# ML estimates for possibly hypothetical materials

Calculations on SnO2 (100) [P42/mnm] covered by TaB (010) [Cmcm], fit 2 with ML-r²SCAN+rVV10 (remark: this method failed a lab check) yield a work of separation of 4.45 J/m^2.
With ML-r²SCAN+rVV10, we obtain for MgH2 (110) [P42/mnm] covered by TaB2 (10-11) [P6/mmm], fit 2 (remark: this method failed a lab check) a work of separation of 1.18 J/m^2.